Machine-learning estimates, not calculations

Task: estimate the ML-estimated HSE06 result for an extra Cr atom between lattice sites as a nearest neighbour of one O atom in an interstitial position in alpha-quartz SiO2 (space group P3221).
Answer: energy gain upon Cr_i(+1) + O_i(-1) → Cr_i–O_i(0) 3.49 eV

Task: estimate the surrogate r2SCAN result for mobile interstitial Mo carrying total charge +2 in ZnTe (space group F-43m) (zinc-blende).
Answer: migration barrier 1.03 eV